Compound  Theory  Estimated bandgap of Hg0.25Zn0.75S0.0625Se0.0625Te0.875 [eV]
ZnTe/Hg0.25Zn0.75S0.0625Se0.0625Te0.875 heterostructure, strained to Hg0.25Mg0.75Se (001)  ML-HSE06 with spin–orbit coupling  1.18